Please note that all values here are machine-learned estimates of the indicated method's results, not actual calculations or measurements. Some random noise has been added.

Our ML-predicted r2SCAN estimate of the interfacial segregation energy (energy at the preferred interface site, taking the semiconductor interior as zero) for the antimony-on-Ge substitution placed at the CoSi-on-Ge(111) interface (remark: an idealized interface) is -1.1 eV.
For reference, the ML-predicted r2SCAN segregation energy (negative when the best interface site is more stable than a site inside the semiconductor) for one palladium atom in an interstitial position sitting between the Nb₃In film and the Si(111) surface (remark: an idealized interface) is about -2.2 eV.
Note that the ML-predicted r2SCAN bulk-to-interface segregation energy for beryllium at a site normally held by Si located at the Si(111)/BaGe boundary (remark: an idealized interface) is about -0.95 eV.
Property: segregation energy (final minus initial energy as the dopant leaves the semiconductor interior for the best interface site); system: aluminum occupying one Ge site at the interface that Ge(111) forms with VSn₂ (relaxed from COD 1528218) (remark: an idealized interface); ML-predicted r2SCAN value: -0.9 eV.
Property: best-site segregation energy (interface minus semiconductor interior); system: interstitial manganese at the buried interface of Pb-covered Si(001) (remark: an idealized interface); ML-predicted r2SCAN value: about -1.2 eV.
Estimated interface segregation energy for one tin atom in place of a host Ge atom where ZrGe₂ meets Ge(110) (remark: an idealized interface) (ML-predicted r2SCAN): -0.05 eV.
ML-predicted r2SCAN | hydrogen at an interstitial site where Lu meets Si(110) (remark: an idealized interface) | interface segregation energy (referenced to the dopant inside the semiconductor, negative if the best interface site attracts it) | about -1.2 eV
The ML-predicted r2SCAN interface segregation energy (lowest-energy interface site minus semiconductor bulk site) for an extra tantalum atom between lattice sites at the interface between PdSn₄ and Si(110) (remark: an idealized interface) is -1.6 eV.
Method: ML-predicted r2SCAN; property: dopant segregation energy (best interface site relative to the semiconductor interior, negative if the interface is preferred); structure: arsenic substituting for Si where NbB₂ (AlB2 type) meets Si(110) (remark: an idealized interface); value: -0.6 eV.
For the bulk-to-interface transfer energy (dopant energy at the best interface site minus that in the semiconductor) of the Yb₃Ge₅/Si(111) interface with an extra silver atom between lattice sites (remark: an idealized interface), ML-predicted r2SCAN yields -0.5 eV.
Entry for the W_i defect located at the Si(110)/YGe boundary (remark: an idealized interface): ML-predicted r2SCAN interfacial dopant segregation energy = about -3.08 eV.
According to ML-predicted r2SCAN, the segregation energy (energy change on moving the dopant from inside the semiconductor to its most stable interface site) for one sodium atom in an interstitial position at the interface of amorphous Ba₀.₈La₀.₂O₁.₁ on Si(001) (remark: an idealized interface; a learned potential made the glass) equals about -2.3 eV.
Estimated interface segregation energy (referenced to the dopant inside the semiconductor, negative if the best interface site attracts it) for the Nb_i defect sitting between the Nb₃Ge film and the Si(001) surface (remark: an idealized interface) (ML-predicted r2SCAN): -2.6 eV.
